* Ca2AlGa8Ni8 (P-31m): ML-r2SCAN predicted VBM–CBM gap 0.00 eV
* SnBi₈Se (R3m, #160): ML-r2SCAN+rVV10 predicted VBM–CBM gap 0.00 eV
* Ca₂Au₆Sb (C2/m, #12): ML-r2SCAN predicted VBM–CBM gap 0.00 eV
* La6Ir3Au (P21/m): ML-r2SCAN predicted VBM–CBM gap 0.00 eV
* Cr₃Si₄O₁₂ (I-43m, #217): ML-r2SCAN+U predicted VBM–CBM gap 2.35 eV
* Ca₄EuZn₂Sb₃O₁₁ (P4mm, #99): ML-r2SCAN+rVV10 predicted VBM–CBM gap 0.00 eV
* TiO(SO4) (Pnma): ML-r2SCAN predicted VBM–CBM gap 2.64 eV
* Fe₄Mo (R-3m, #166): ML-r2SCAN predicted VBM–CBM gap 0.00 eV
* Zr₄Sc₂Zn₆In₅Au₃ (Cm, #8): ML-optB88-vdW predicted VBM–CBM gap 0.00 eV
* Mg₂ZrNi₉ (R-3m, #166): ML-r2SCAN predicted VBM–CBM gap 0.00 eV
* Rb₄Ba₆Sr₅O₅ (P4mm, #99): ML-r2SCAN+rVV10 predicted VBM–CBM gap 0.00 eV
* Rb₂AcPdO₆ (Cmcm, #63): ML-r2SCAN predicted VBM–CBM gap 0.00 eV
* YMnB4 (Pbam): ML-r2SCAN predicted VBM–CBM gap 0.00 eV
* Sr₃Mg₄Te₃Au₁₉ (P1, #1): ML-r2SCAN predicted VBM–CBM gap 0.00 eV
* Y6Cr3In5Ni3 (Imm2): ML-r2SCAN predicted VBM–CBM gap 0.00 eV
* ScZnIn (P-62m): ML-LDA predicted VBM–CBM gap 0.00 eV
* LaO₄Zn (F-43m, #216): ML-r2SCAN predicted VBM–CBM gap 0.00 eV
* TeOBr₂ (C2/m, #12): ML-r2SCAN+rVV10 predicted VBM–CBM gap 2.13 eV
* Sc₆Ag₅Au (Cmmm, #65): ML-r2SCAN predicted VBM–CBM gap 0.00 eV
* Ce₂ZnSe₂ (R-3m, #166): ML-r2SCAN predicted VBM–CBM gap 0.00 eV
* Cu₂Ge₂B₆Te₂As₃ (P1, #1): ML-r2SCAN+rVV10 predicted VBM–CBM gap 0.00 eV
* CH₁₄CoN₁₁O₇ (I4₁md, #109): ML-r2SCAN+rVV10 predicted VBM–CBM gap 2.18 eV
* K₂CdZrSe₄ (P2/m, #10): ML-r2SCAN+rVV10 predicted VBM–CBM gap 0.63 eV
* Sc5Ru2Rh (I4/mcm): ML-r2SCAN predicted VBM–CBM gap 0.00 eV
* Al2NpAsO8 (Imm2): ML-r2SCAN+rVV10 predicted VBM–CBM gap 0.81 eV
* TaTeCl₃OF₄ (Cm, #8): ML-r2SCAN+rVV10 predicted VBM–CBM gap 4.10 eV
* HfIrPd₂ (I4/mmm, #139): ML-r2SCAN predicted VBM–CBM gap 0.00 eV
* CaZrSiO5 (C2/c): ML-r2SCAN predicted VBM–CBM gap 5.08 eV
* BaNi₃P₃ (Pnnm, #58): ML-r2SCAN predicted VBM–CBM gap 0.00 eV
* Ge3Sb2Cl6 (P-1): ML-r2SCAN+rVV10 predicted VBM–CBM gap 1.62 eV
* Cs₄NpO₅ (I4, #79): ML-r2SCAN+U predicted VBM–CBM gap 2.52 eV
* ordered Cd₀.₇₅Zn₀.₂₅Br₂ (R-3m, #166): ML-r2SCAN+rVV10 predicted VBM–CBM gap 3.20 eV